Estimated by a model fitted to DFT

* 4H-SiC, F_C-C_i complex: estimated HSE06 binding energy (positive if they attract) (F_C(+1) + C_i(+1) → F_C–C_i(+2)) 2.88 eV
* diamond cubic Si, Co interstitial paired with a single Mn interstitial at nearest-neighbour distance: ML-estimated HSE06 (remark: shallow levels aren't counted) transition level above valence band (+1/0) 0.81 eV
* alpha-Al2O3 in R-3c, complex of Zn at a site normally held by Al and I substituting for O at nearest-neighbour separation: ML-predicted HSE06 binding energy of the 0 complex 1.03 eV
* zinc-blende GaAs in F-43m, nearest-neighbor pair of a vacancy on the As site and a K_Ga substitution: ML-HSE06 binding energy (positive if they attract) (Fermi level at mid-gap) 2.08 eV
* monoclinic HfO2, As_Hf-C_Hf pair: surrogate HSE06 binding energy, neutral complex from neutral partners 0.99 eV
* hexagonal GaN, Be_Ga-Ta_Ga pair: estimated HSE06 (remark: shallow levels aren't counted) +1/0 thermodynamic level below the CBM 0.23 eV
* Si2N2O in Cmc21, complex of Fe substituting for Si and Mg substituting for Si: ML-HSE06 (remark: shallow levels aren't counted) transition level for +1/0 relative to the VBM 0.36 eV
* crystalline InGaZnO4, with Ga and Zn ordered in rows, P on Ga's site next to Sb on Zn's site: ML-estimated HSE06 (remark: shallow levels aren't counted) transition level above valence band (+3/+1) 2.53 eV
* β-Si3N4, substitutional tin on the silicon sublattice beside scandium substituting for silicon: estimated HSE06 neutral-state association energy 0.05 eV
* α-quartz SiO2, Sn on Si's site next to a vacancy of O: surrogate HSE06 (remark: shallow levels aren't counted) location of ε(+2/0) above the valence band edge 2.13 eV
* hexagonal La2O3, nearest-neighbor pair of substitutional strontium on the lanthanum sublattice and substitutional gallium on the lanthanum sublattice: ML-HSE06 (remark: shallow levels aren't counted) transition level above valence band (+1/0) 0.68 eV
* β-Ga2O3 in C2/m, complex of nitrogen in place of one oxygen atom and a Ni_i interstitial: ML-predicted HSE06 charge-neutral pair binding energy 1.68 eV
* zinc-blende GaP, arsenic replacing a gallium atom paired with a gallium vacancy: ML-estimated HSE06 (remark: shallow levels aren't counted) transition level above valence band (-1/-2) 1.68 eV
* TiSi2, Fe_Si-V_Si pair, C54: estimated r2SCAN diffusion barrier 1.13 eV
* rutile TiO2, single Al atom replacing Ti and Ba on the Ti sublattice on neighbouring sites: surrogate HSE06 binding energy (positive if they attract) (Fermi level at the host's own trapped hole's level) 0.61 eV
* fluorite CeO2, substitutional N on the O sublattice next to a vacancy on the O site: ML-estimated HSE06 (remark: shallow levels aren't counted) +8/+7 ionization level above the VBM 0.14 eV
* wurtzite ZnO, vacancy of Zn next to interstitial F: ML-estimated HSE06 binding energy of the pair in charge state -1 1.76 eV
* wurtzite AlN, Ta-on-Al substitution as a nearest neighbour of Cl substituting for N: estimated HSE06 (remark: shallow levels aren't counted) +1/0 thermodynamic level (from VBM) 4.23 eV
* C-type Y2O3, Ta_Y substitution next to a Zr atom occupying an Y site: estimated HSE06 complex binding energy, Ta_Y(0) + Zr_Y(-1) → Ta_Y–Zr_Y(-1) 0.47 eV
* zinc-blende SiGe in F-43m, fluorine substituting for silicon next to antimony replacing a silicon atom, an ordered alloy: ML-HSE06 reaction energy gain for F_Si(-1) + Sb_Si(+1) + e⁻ → F_Si–Sb_Si(-1) 0.94 eV
* monoclinic ZrO2, Al interstitial in the +1 charge state: ML-estimated HSE06 hopping barrier for long-range diffusion 2.49 eV
* BN in F-43m, As_B substitution next to zirconium substituting for boron: estimated HSE06 binding energy of the -1 complex 1.69 eV
* wurtzite BeO, complex of the C_Be substitutional defect and the S_O substitutional defect at nearest-neighbour separation: ML-predicted HSE06 (remark: shallow levels aren't counted) transition level above valence band (-4/-5) 9.56 eV